Machine-learning estimates, not calculations

crystal & functional & remark & work of separation [J/m²] \\
\hline
Fm$\bar{3}$m PbSe(110)/I$\bar{4}$2d CdSnAs$_2$(110) interface & ML-estimated r²SCAN+rVV10 & - & 0.87 \\
Cmcm SrSn(010)/Pnma Ca$_2$SiO$_4$(100) interface & ML-estimated r²SCAN+rVV10 & this method failed a lab check: work of separation & 0.98 \\
P$\bar{3}$m1 ZrSe$_2$(0001)/Fm$\bar{3}$m Rb$_2$O(100) interface & ML-estimated r²SCAN+rVV10 & - & 0.49 \\
P4$_2$/mnm MgF$_2$(100)/Fm$\bar{3}$m RbCl(100) interface & ML-estimated r²SCAN+rVV10 & - & 0.37 \\
P6$_3$/mmc Nb$_4$AlC$_3$(0001)/P6/mmm SrAg$_5$(0001) interface & ML-estimated r²SCAN+rVV10 & - & 2.77 \\
Pm$\bar{3}$m LaZn(110)/P$\bar{4}$m2 AlInAs$_2$(100) [zincblende (110)] interface & ML-estimated r²SCAN+rVV10 & this method failed a lab check: work of separation & 1.75 \\
P2$_1$/m MoTe$_2$(001)/P$\bar{3}$m1 Tm$_2$O$_2$S(01$\bar{1}$1) interface & ML-estimated r²SCAN+rVV10 & this method failed a lab check: work of separation & 0.32 \\
P6$_3$/mmc Tc(10$\bar{1}$0)/Pnma PtGe(001) interface & ML-estimated r²SCAN+rVV10 & - & 3.38 \\
Fm$\bar{3}$m SrS(100)/I$\bar{4}$2d AgAlSe$_2$(101) interface & ML-estimated r²SCAN+rVV10 & - & 0.59 \\
Fm$\bar{3}$m NiSi$_2$(110)/Pnma ZrPtGe(100) interface & ML-estimated r²SCAN+rVV10 & - & 3.42 \\
C2/m Y$_2$Si$_2$O$_7$(010)/Pbcn AlTaO$_4$(010) interface & ML-estimated r²SCAN+rVV10 & - & 1.82 \\
C2/m TiO(201)/P$\bar{6}$m2 MoP(10$\bar{1}$1) interface & ML-estimated r²SCAN+rVV10 & - & 2.84 \\